Estimates, from a fitted model

Columns: ML-estimated electrical resistivity [μΩ-cm]; ML-estimated formation enthalpy [eV per atom]; ML-estimated bulk modulus B [GPa]; ML-estimated highest zone-center phonon frequency [cm⁻¹]; ML-estimated Debye temperature [kelvins]
Sr$_3$Ge$_{13}$Rh$_4$ is 127, -0.49, 90, 250, 283
Eu$_2$AuP$_3$ is 307, -1.0, 67, 320, 249
Ta$_{0.06}$Nb$_{0.94}$ is 20.1, -0.04, 173, 220, 266
HfNi3B is 73, -0.55, 199, 580, 364
NbP0.19N0.76 is 54, -1.1, 270, 590, 467
VNi is 27.3, -0.13, 187, 260, 448
Ge$_2$Co (Fm-3m) is 22.7, -0.12, 142, 250, 375
Sr$_3$N is 27.0, -0.51, 21.7, 280, 158
BaNiBi is 151, -0.57, 44.4, 190, 162
LuRh2Ge2 (I4/mmm) is 46.0, -0.9, 147, 300, 298
Ba$_{0.98}$La$_{0.02}$ is 47.0, -0.02, 9.4, 91, 109
Co$_3$S is 127, -0.20, 164, 410, 382
Mn$_3$AlN is 173, -0.50, 131, 600, 486
Ag(NiSe)$_2$ (I4/mmm) is 91, -0.25, 79, 260, 219
ErMo$_6$S$_8$ is 256, -1.0, 104, 420, 338
BaRu$_2$ is 132, 0.17, 91, 260, 157
LaPd$_2$B$_2$ is 65, -0.59, 133, 670, 290
TiEuIn4 is 67, -0.40, 58, 200, 219
LiPr2AlAg2Ge3 is 50, -0.60, 76, 370, 301
NaRu$_2$As$_2$ is 85, -0.42, 70, 310, 265
CuAs is 38.3, -0.02, 82, 230, 256
SmFe4Ge12 is 120, -0.19, 113, 290, 382
Nb4Ni3 is 75, -0.20, 208, 330, 385
GeMo is 128, -0.20, 197, 300, 483